Properties predicted by machine learning for known or invented materials (not first-principles results)

Q: What does ML-r2SCAN give for Sn2SiS4 (Pnma)?
A: The direction-averaged phonon thermal conductivity of the isotopically pure crystal at 300 K from the Boltzmann transport equation with r2SCAN is 0.9 W/mK.

Q: What does ML-r2SCAN+rVV10 give for Mg3ZrP2Te2 (P-4m2)?
A: The direction-averaged phonon thermal conductivity of the isotopically pure crystal at 300 K from the Boltzmann transport equation with r2SCAN is 7 W/mK.

Q: What does ML-r2SCAN give for Th2ZnS2O14Te2 (P-1) (at 300 K)?
A: The isotopically pure lattice thermal conductivity is 1.2 W/mK.

Task: estimate the ML-r2SCAN result for AlY2H3O3 (Imm2) (temperature: 300).
Answer: direction-averaged phonon thermal conductivity of the isotopically pure crystal at 300 K from the Boltzmann transport equation with r2SCAN 12 W/mK

Q: What does ML-r2SCAN+rVV10 give for BeSi2Sb2 (I-4) (at 300 K)?
A: The isotopically pure lattice thermal conductivity is 55 W/mK.

Task: estimate the ML-r2SCAN result for AgGaAl4Se6O2 (P21).
Answer: direction-averaged phonon thermal conductivity of the isotopically pure crystal at 300 K from the Boltzmann transport equation with r2SCAN 1.8 W/mK

Task: estimate the ML-r2SCAN result for Hg3Tl2Ba3S7 (R-3c) (at 300 K).
Answer: isotopically pure lattice thermal conductivity 0.5 W/mK

Task: estimate the ML-r2SCAN result for KGe3As3 (Pnma) (at 300 K).
Answer: isotopically pure lattice thermal conductivity 2.4 W/mK